Ga2Al3SeI8Br (P1) by ML-r²SCAN -> ε_s 7.5
La2GdTl27S18 (I4/m) by ML-r2SCAN+rVV10 and PBEsol -> ε_s 38.2
BaHgGeTe4 (Ama2) by ML-r2SCAN and r2SCAN+rVV10 -> ε_s 14.0
KNO3 (Pnma) by ML-r2SCANh -> ε_s 4.57
NiTiWO6 (P-31c) by ML-r2SCAN+U and HSE06 -> ε_s 29.4
FeIrF6 (Fd-3m) by ML-r2SCAN+U and HSE06 -> ε_s 5.63
Y2TiS5 (Pnma) by ML-r²SCAN -> ε_s 20.8
KAlSe2 (Pna21) by ML-r²SCAN -> ε_s 7.8
Li(NH3)At (P21) by ML-r²SCAN -> ε_s 5.67
Tl2Ge(H2P2O7)2·2H2O (P-1) by ML-r2SCAN+U and HSE06 -> ε_s 8.4
CdTb2PdO5 (P4/mbm) by ML-r²SCAN -> ε_s 21.6
KHSO4 (monopotassium sulfate) (P21/c) by ML-r2SCAN and r2SCAN+rVV10 -> ε_s 5.08